Estimates for ideal, clean interfaces

Q: What does ML-predicted r2SCAN+rVV10 give for a TaN (101̄0) (P6̄2m)/cubic LaNi₂ (110) junction?
A: The work of interfacial separation is 3.55 J/m^2.

Q: What does ML-predicted r2SCAN+rVV10 give for a tetragonal MoO₂ (001)/cubic YZn (100) junction?
A: The work of interfacial separation is 4 J/m^2.

Task: estimate the ML-predicted r2SCAN+rVV10 result for Fm-3m BaF2(110) on P-43n Ag3PO4(110).
Answer: work of interfacial separation 0.77 J/m^2

Task: estimate the ML-predicted r2SCAN+rVV10 result for an orthorhombic La₄O₄Se₃ (100)/rhombohedral MgCN₂ (112̄0) junction.
Answer: work of interfacial separation 0.47 J/m^2

Q: What does ML-predicted r2SCAN+rVV10 give for the RuAl (110)–PtCoO₂ (011̄2) interface (remark: this method has passed no lab check, and failed one on pairs that react)?
A: The work of separation (WoS) is 3 J/m^2.

Q: What does ML-predicted r2SCAN+rVV10 give for an orthorhombic LaOS (201)/rhombohedral KHoS₂ (101̄4) junction?
A: The work of interfacial separation is 0.76 J/m^2.

Task: estimate the ML-predicted r2SCAN+rVV10 result for Fm-3m Th(100) on Imm2 SrSi6N8(010) (remark: this method failed a lab check: work of separation).
Answer: work of interfacial separation 2.45 J/m^2

Task: estimate the ML-predicted r2SCAN+rVV10 result for a cubic PdCu₃ (111)/L12 VRh₃ (100) junction.
Answer: work of interfacial separation 4.17 J/m^2

Q: What does ML-predicted r2SCAN+rVV10 give for Pna21 ZnGeN2(100) on I41/amd GdVO4(110)?
A: The work of interfacial separation is 1.03 J/m^2.

Task: estimate the ML-predicted r2SCAN+rVV10 result for a cubic HfN (100)/tetragonal Ta₂Si (101) junction.
Answer: work of interfacial separation 3.19 J/m^2

Q: What does ML-predicted r2SCAN+rVV10 give for a tetragonal FePt (001)/tetragonal Sr₄P₂O (001) junction (remark: this method failed a lab check: work of separation)?
A: The work of interfacial separation is 1.78 J/m^2.

Q: What does ML-predicted r2SCAN+rVV10 give for a tetragonal FePd (101)/orthorhombic YSi (010) junction?
A: The work of interfacial separation is 2.59 J/m^2.

Q: What does ML-predicted r2SCAN+rVV10 give for Pnma YF3(010) on R-3m NaScO2(10-14)?
A: The work of interfacial separation is 0.53 J/m^2.

Q: What does ML-predicted r2SCAN+rVV10 give for a face-centered cubic Ag (110)/cubic Ba₂MgWO₆ (110) junction (remark: this method failed a lab check: work of separation)?
A: The work of interfacial separation is 0.93 J/m^2.

Q: What does ML-predicted r2SCAN+rVV10 give for P63mc MoN(11-20) on F-43m GaP(110) (remark: this method failed a lab check: work of separation)?
A: The work of interfacial separation is 1.9 J/m^2.

Task: estimate the ML-predicted r2SCAN+rVV10 result for a bcc Mo (110)/C15 MgCu₂ (111) junction.
Answer: work of interfacial separation 3.77 J/m^2

Q: What does ML-predicted r2SCAN+rVV10 give for I-4 Zr3Te(110) on Pmmn RuB2(110)?
A: The work of interfacial separation is 4.81 J/m^2.

Task: estimate the ML-predicted r2SCAN+rVV10 result for Fd-3m LuRh2(100) on Fm-3m LaSb(100).
Answer: work of interfacial separation 2.15 J/m^2

Q: What does ML-predicted r2SCAN+rVV10 give for a tetragonal W₂B (101)/hexagonal Ti (101̄0) junction?
A: The work of interfacial separation is 5.6 J/m^2.

Task: estimate the ML-predicted r2SCAN+rVV10 result for an orthorhombic Ag₃Sn (001)/cubic MgPd (100) junction.
Answer: work of interfacial separation 2.63 J/m^2

Task: estimate the ML-predicted r2SCAN+rVV10 result for P-4m2 CdZnTe2(100) [zincblende (110)] on Fm-3m LaP(100).
Answer: work of interfacial separation 0.83 J/m^2

Task: estimate the ML-predicted r2SCAN+rVV10 result for a rock-salt InTe (100)/orthorhombic Ba₅Sb₄ (201) junction (remark: this method failed a lab check: work of separation).
Answer: work of interfacial separation 0.89 J/m^2

Task: estimate the ML-predicted r2SCAN+rVV10 result for a CsCl-type PrHg (110)/monoclinic InNbO₄ (110) junction (remark: this method failed a lab check: work of separation).
Answer: work of interfacial separation 2.36 J/m^2

Q: What does ML-predicted r2SCAN+rVV10 give for P42/mnm IrO2(100) on Fm-3m CaF2(110) (remark: this method failed a lab check: work of separation)?
A: The work of interfacial separation is 1.02 J/m^2.

Task: estimate the ML-predicted r2SCAN+rVV10 result for the Co (0001)–TaSi₂ (101̄1) interface (remark: this method has passed no lab check, and failed one on pairs that react).
Answer: work of separation (WoS) 3.91 J/m^2

Task: estimate the ML-predicted r2SCAN+rVV10 result for an α-W (110)/chalcopyrite MgGeP₂ (110) junction (remark: this method failed a lab check: work of separation).
Answer: work of interfacial separation 3.04 J/m^2

Q: What does ML-predicted r2SCAN+rVV10 give for a rhombohedral SbI₃ (011̄2)/trigonal CaZn₂P₂ (101̄1) junction?
A: The work of interfacial separation is 0.34 J/m^2.

Task: estimate the ML-predicted r2SCAN+rVV10 result for a hexagonal Mg (0001)/monoclinic SrAl₄O₇ (100) junction (remark: this method failed a lab check: work of separation).
Answer: work of interfacial separation 0.73 J/m^2

Q: What does ML-predicted r2SCAN+rVV10 give for an antiperovskite Ti₃AlC (100)/hexagonal Be (101̄1) junction?
A: The work of interfacial separation is 3.09 J/m^2.

Q: What does ML-predicted r2SCAN+rVV10 give for P63/mmc Dy(0001) on R-3m RbYS2(0001) (remark: this method failed a lab check: work of separation)?
A: The work of interfacial separation is 0.65 J/m^2.

Q: What does ML-predicted r2SCAN+rVV10 give for a tetragonal TiAl₃ (001)/L21 Co₂FeAl (100) junction?
A: The work of interfacial separation is 5.55 J/m^2.

Task: estimate the ML-predicted r2SCAN+rVV10 result for P63/mmc AuSn(10-10) on P-6m2 LiPd(10-10).
Answer: work of interfacial separation 2.35 J/m^2